# Output of a DFT surrogate for possibly hypothetical materials (not first-principles results)

We ran ML-r²SCAN on tetragonal In14Al8Mn2Sc2N [P-4m2] and found that its K_0 is 64 GPa. We ran ML-r²SCAN on rhombohedral GeSi6C7 [R3] and found that its conduction-band effective mass is 0.41 mₑ. We ran ML-r²SCAN on the (221) face of tetragonal Cu9YLi2 [P4/mbm] and found that its adsorption energy E_ads of S at the r2SCAN level is -2.64 eV. When the (10-10) surface of Mg5Ag3 [P63/mcm] is calculated with ML-r²SCAN, the workfunction is 3.85 eV.